# A fitted model's guesses for possibly hypothetical materials (not simulated directly)

formula; symmetry; case; functional; remark; result
GdInCl6; C2; -; ML-HSE06; -; predicted band gap 5.10 eV
Cr9O23F8; P63mc; -; ML-r2SCAN+U+rVV10; -; bulk modulus 25.0 GPa
RbBeAlO3; P21/m; -; ML-r²SCAN; -; predicted band gap 5.02 eV
ScPd2Ga contact on AlN(000-1); -; -; ML-r²SCAN; -; interface energy 1.42 J/m²
(01-12)-oriented LaAl3Mo4O16 surface; P-3m1; -; ML-r2SCAN+U; -; surface energy 0.88 J/m²
V6Zn3GePt2O24; P21/m; -; ML-r2SCAN+U; without LO-TO splitting; highest zone-center phonon 990 cm⁻¹
I-42d CdSnAs2(101) on P63mc GaN(10-10), fit 4; -; -; ML-r2SCAN+rVV10 with HSE06 band edges; -; valence offset (film less substrate) 1.70 eV
Sr3ZrO5; P21; -; ML-PBEsol; -; predicted band gap 3.39 eV
CaCoIr2Ga4; R-3m; neutral point defect V_Co, Co-rich; ML-r²SCAN; -; formation energy 0.29 eV
PtIn3; I-4; (110) surface; an ML model of the study of adsorption in HSE06 (starting from r2SCAN+rVV10's structures); -; adsorption energy of H by HSE06 -0.02 eV
(010)-oriented Mg2Ag4Zn surface; Cmmm; -; ML-r²SCAN; -; work function 4.08 eV
Mg2SnTe4; P32; -; ML-r2SCAN+rVV10; -; formation energy -0.63 eV per atom
MgTiO3(0001) [R-3]/Ba3TiS5(001) [I4/mcm] heterostructure; -; -; ML-r2SCAN+rVV10 with HSE06 band edges; -; valence offset (film less substrate) -3.36 eV
amorphous SiO2/HfO2 with an oxide layer of 75% P and 25% Y; -; -; ML-r²SCAN; "a learned potential made the glass; this method failed a lab check; the HfO2 is largely crystalline"; threshold shift -0.414 V
In0.75Ga0.25As0.4375P0.5625/In0.875Al0.125As on In0.5Al0.5As(001); -; -; ML-HSE06 + spin-orbit coupling; this method failed a lab check; electron barrier from the first layer into the second -0.15 eV
glassy Hf55Al25H20 (density 2.136 g/cm³); -; -; ML-r2SCAN+rVV10; a learned potential made the glass; Young's modulus 114 GPa
magnesium difluoride; P-6m2; -; ML-r²SCAN; -; hole mass 5.0 m_e
GdAlO3(100) [Pnma]/BaTiO3(010) [Amm2] heterostructure; -; -; ML-r2SCAN+rVV10 with HSE06 band edges; 4f levels left out; valence offset (film less substrate) -0.21 eV
film of Ti0.9Be0.1O1.9 on GaN; -; -; ML-r2SCAN with hybrid band edges; "a learned potential made the glass; this method failed a lab check"; electron barrier 0.61 eV
LaY4ScIr4; C2/c; -; ML-PBEsol; -; bulk modulus 93 GPa
Ti3Ca/ZrO2 gate stack; -; -; ML-r²SCAN; "a learned potential made the glass; this method failed a lab check"; effective work function 3.54 eV
film of Ga0.5Be0.5O1.07N0.12 on GaN; -; -; ML-r2SCAN with hybrid band edges; "a learned potential made the glass; this method failed a lab check"; electron barrier 1.18 eV
La2Ni3 contact on Ga2AsSb(001); -; -; ML-r2SCAN with HSE06 band edges; this method failed a lab check; electron barrier -0.15 eV
PdSi contact on GaN(0001); -; -; ML-r²SCAN; -; interface energy 1.09 J/m²